1. La (111) on top of TaN (001) (rock salt structure): ML-r²SCAN+rVV10 (remark: this method failed a lab check) separation work 2.37 J m-2
2. Cu3Au(111) on TaSi2(0001) (C40 structure): ML-r²SCAN+rVV10 (remark: this method failed a lab check) separation work 3.29 J m-2
3. Nb (110) on top of B-terminated ScB$_2$ (0001) (aluminium diboride structure): ML-r²SCAN+rVV10 (remark: this method failed a lab check) separation work 6.56 J m-2
4. Na (110) on top of Co-terminated CoSi (111) (FeSi structure): ML-r²SCAN+rVV10 (remark: this method failed a lab check) separation work 1.56 J m-2